Estimated by a model fitted to DFT

| formula | theory | remark | result |
|---|---|---|---|
| cubic TbHg(100)/cubic Cu3Au(110) interface | ML-predicted r2SCAN+rVV10 | - | work of interfacial separation 3.26 J/m2 |
| tetragonal ZnF2(101)/rhombohedral NaBiO3(0001) interface | ML-predicted r2SCAN+rVV10 | - | work of interfacial separation 0.44 J/m2 |
| bcc Ta(110)/rock-salt LiI(100) interface | ML-predicted r2SCAN+rVV10 | this method failed a lab check: work of separation | work of interfacial separation 0.66 J/m2 |
| hexagonal Nb2GaC(0001)/trigonal SrSb2O6(11-20) interface | ML-predicted r2SCAN+rVV10 | this method failed a lab check: work of separation | work of interfacial separation 4.5 J/m2 |
| Pm-3m NbO(100) on Im-3m Fe(100) | ML-predicted r2SCAN+rVV10 | - | work of interfacial separation 5.09 J/m2 |
| Rh(001) on Ca-ended CaTiO3(010) (orthorhombic perovskite structure) | ML-predicted r2SCAN+rVV10 | this method failed a lab check: a work of adhesion's change between two substrates | work of separation (WoS) 1.31 J/m2 |
| tetragonal VNi3(112)/hexagonal MoS2(0001) interface | ML-predicted r2SCAN+rVV10 | this method failed a lab check: work of separation | work of interfacial separation 1.43 J/m2 |
| hexagonal TaB2(10-11)/thortveitite-type In2Si2O7(010) interface | ML-predicted r2SCAN+rVV10 | this method failed a lab check: work of separation | work of interfacial separation 1.4 J/m2 |